Estimates, from a fitted model

Worth remembering: CuWO2 has an ML-estimated C11 of 314 GPa.